{"compound": "amorphous germanium-selenium-sulfur (17 at.% Ge, 43 at.% Se and 40 at.% S)", "method": "ML-r2SCAN with HSE06's shift", "remark": "a learned potential made the glass; this method failed a lab check", "estimated optical band gap (Tauc) [eV]": 1.97}